Surrogate-model predictions

| formula | space group | case | method | result |
|---|---|---|---|---|
| α-Al2O3 | - | Te atom at an interstitial site in the +6 charge state | surrogate r2SCAN | energy barrier for diffusion (excluding formation) 4.95 eV |
| ZnTe | F-43m | +1 state of Ta_int, zinc-blende | ML-estimated r2SCAN | migration barrier 1.26 eV |
| Y2O3 | - | Cl_O–V_O pair in charge state +1, bixbyite | ML-estimated r2SCAN | migration barrier 2.83 eV |
| SiO2 | - | -1 state of Br atom at an interstitial site, α-quartz | ML-HSE06 | hopping barrier for long-range diffusion 0.23 eV |
| 3C-SiC | - | interstitial I atom carrying total charge -1 | ML-predicted HSE06 | energy barrier for diffusion (excluding formation) 1.5 eV |
| Y3Al5O12 | Ia-3d | interstitial Pd atom [0], garnet | ML-HSE06 | migration enthalpy 0.55 eV |
| Co | P63/mmc | F_Co with a neighbouring V_Co, hcp | ML-r2SCAN | diffusion barrier 0.73 eV |
| silicon | - | Ru atom at an interstitial site, q = +1 | ML-r2SCAN | kinetic barrier to long-range diffusion 0.97 eV |
| Ta | - | Mg on the Ta site paired with a Ta vacancy, bcc | estimated r2SCAN | migration barrier 0.82 eV |
| wurtzite aluminium nitride | - | migration of the vanadium interstitial, charge state +3 | ML-hybrid DFT (HSE06) | migration barrier 2.16 eV |
| rutile GeO2 | - | Pt in interstitial configuration, q = +2 | surrogate HSE06 | energy barrier for diffusion (excluding formation) 1.18 eV |
| orthorhombic Si2N2O | - | B interstitial in the +1 charge state | ML-estimated r2SCAN | energy barrier for diffusion (excluding formation) 1.36 eV |